Surrogate-model predictions

| crystal | system | functional | remark | result |
|---|---|---|---|---|
| monoclinic HfO2 | Mn_Hf-V_Hf pair | ML-estimated HSE06 | - | fixed-charge binding energy (q = -6) -1.51 eV |
| rutile GeO2 | Y at a Ge site paired with Zr at a Ge site | estimated HSE06 | shallow levels aren't counted | transition level above valence band (+1/0) 0.32 eV |